Rb4TaRuAu6S6 sample notes — ML-estimated indentation hardness should be 2.55 GPa.

ML-estimated Vickers hardness of I0.097Br0.873O2 at 300 K: 1.0 GPa